Estimates, from a fitted model

For each compound: ML-estimated rigidity [GPa]; ML-estimated Debye temperature Θ_D [K]; ML-estimated total thermal conductivity [W/(m K)]
TaNbFe2O8 | 79 502 3.50
B<sub>0.7</sub>Ga<sub>0.3</sub> | 93 643 59
KInPd<sub>2</sub> | 18.4 185 36.8
K<sub>9</sub>NbTlCo<sub>6</sub>F<sub>27</sub> | 24.7 339 1.46
Zr<sub>6</sub>N<sub>5</sub> | 124 547 22.7
YPtSn<sub>2</sub> | 35.6 232 16.7
CdTiPd<sub>2</sub>Sb<sub>2</sub> (F-43m, No. 216) | 33.7 236 2.36
Dy2SrHo2O7 | 74 404 1.63
SrCo1.26Ni0.74As2 | 33.5 252 13.2
EuAlCo<sub>4</sub> | 50 320 15.0
Ge2Ti2O | 75 443 6.3
Fe<sub>0.9</sub>Ni<sub>0.1</sub> | 68 421 54
Zn<sub>2</sub>GeS<sub>4</sub> | 26.6 317 3.53
Rb6Cl4O | 8.6 167 0.77
Ca<sub>2</sub>ZrSiO<sub>6</sub> | 99 663 4.08
In<sub>0.9</sub>Ge<sub>0.1</sub> | 7.2 118 33.9
Na<sub>3</sub>InF<sub>6</sub> (P2<sub>1</sub>/c, No. 14) | 22.2 357 2.68
BaBr<sub>2</sub>(H<sub>2</sub>O)<sub>6</sub> (P321, No. 150) | 9.8 259 1.26
Ru<sub>2</sub>Rh<sub>3</sub>Ga (P6<sub>3</sub>/mmc, No. 194) | 106 388 28.0
Zr<sub>4</sub>As<sub>3</sub> | 67 340 6.3
Tl<sub>3</sub>S (Cmcm, No. 63) | 8.1 97.8 6.9
Sr0.1Ba0.9FeSi2O6 (C2/c) | 44.1 446 2.31
NiTc2 | 122 458 33.9
Nb2C | 111 494 37.6
GeGaH<sub>12</sub>C<sub>3</sub> | 5.3 263 2.02
Hf<sub>0.3</sub>Ta<sub>0.7</sub> | 44.8 194 18.6
Ba0.92Ni4Sn6.4Sb5.6 | 43.8 266 17.4
InZn<sub>2</sub> | 19.6 218 88
Fe2HfO4 | 52 392 3.25
Mo<sub>2</sub>Rh | 96 397 25.7
Ti<sub>0.99</sub>Au<sub>0.01</sub>Sb<sub>0.935</sub> | 47.7 303 6.8
TaTiV | 40.0 243 15.5